All values below are estimates from a machine-learned model of what the named method would give, not calculations or measurements. Some random noise has been added.

Within the surrogate r2SCAN+rVV10 approximation, the work of separation for the In(101)/MnP-type NiSi(011) interface with Mn at a dose of 7.1e14 cm^-2 (remark: this method has passed no lab check, and failed one on pairs that react) takes the value 2.60 J/m2.
Checked the surrogate r2SCAN impurity-modified work of separation for the Cd(0001)/Al-ended aluminium diboride-type AlB2(0001) interface after the addition of F at a dose of 3.7e14 cm^-2 (remark: not checked against measurements) and got 0.4 J/m2.
The entry for a single Zn interstitial held at the dopant-decorated vacancy Ga2V in Si (Fd-3m) records the surrogate HSE06 sequential binding energy (energy with which the preformed neutral cluster holds one further neutral interstitial) as 3.3 eV.
The best-site segregation energy (interface minus semiconductor interior) that surrogate r2SCAN assigns to an interface between YGe and Si(111) containing In on a host lattice site (remark: an idealized interface) is -1.42 eV.
In surrogate HSE06, the binding energy (neutral pair relative to its separate neutral parts, positive if bound) associated with the nearest-neighbour configuration of the Mo_i defect and substitutional H on the Ge site in germanium is 2.18 eV.
Note that the surrogate HSE06 overall binding energy for the vacancy-centred Be2BV cluster in Ge (remark: all defects neutral) is 1.2 eV.
In the case of a film of Tl(0001) on NbB(111) (CrB structure) with Cl at a coverage of 1 ML at the interface (remark: not checked against measurements), the relaxed work of separation (impurity left on the energetically preferred surface) from surrogate r2SCAN is 0.3 J/m².
The surrogate HSE06 data give the defect-defect binding energy for a single S atom replacing O next to the H_O substitutional defect in La2O3 (remark: all defects neutral) as 0.2 eV.
For the Sn(100)/WSi2(001) (molybdenum disilicide structure) interface with 12.7 atoms of B per square nanometre (remark: this method has passed no lab check, and failed one on pairs that react), we find the surrogate r2SCAN+rVV10 relaxed work of adhesion to be 1.4 J/m².
For the nearest-neighbour configuration of the Zn_Si substitutional defect and an interstitial vanadium atom in silicon (remark: all defects neutral), the pair binding energy at the surrogate HSE06 level of theory is about 2.24 eV.
Surrogate r2SCAN best-site segregation energy (interface minus semiconductor interior) for one C atom in an interstitial position sitting between the TiAl3 film and the Ge(111) surface (remark: an idealized interface): about -3.06 eV.
If surrogate HSE06 is used for Se occupying one Ge site with one Mg atom in place of a host Si atom as its nearest neighbour in SiGe, the resulting binding energy (drop in energy from two distant neutral defects to one neutral pair) is about 2.8 eV.
With exchange and correlation described by surrogate r2SCAN, the best-site segregation energy (interface minus semiconductor interior) for S substituting for Si at the TiAl3/Si(001) interface (remark: an idealized interface) is about -1.8 eV.
In the surrogate HSE06 description of the Se2In2V cluster in Ge, the full dissociation energy (cost of separating the cluster into a vacancy and individual dopants, all neutral) is 5.7 eV.
The surrogate HSE06 value of the defect-pair binding energy (all species neutral, positive for attraction) for the Al interstitial with a single Al interstitial as its nearest neighbour in SiGe (F-43m) is 1.0 eV.
In this work, the relaxed work of adhesion for the interface between Pt(001) and Pd-ended delafossite-type PdCoO2(0001) containing 1.2e15 Ti atoms per square centimetre (remark: not checked against measurements) at the surrogate r2SCAN level is 5.8 J/m2.
Result for one Nb atom in an interstitial position held at a cluster of four Zn substituted next to a vacancy in silicon (remark: all defects neutral), surrogate HSE06 level, incremental interstitial binding energy: about 2.3 eV.
Using surrogate HSE06, we find that the association energy (energy released on pairing, with all species neutral) for Ge (Fd-3m) containing one Mn atom in place of a host Ge atom and the Co interstitial as nearest neighbours is about 2.17 eV.
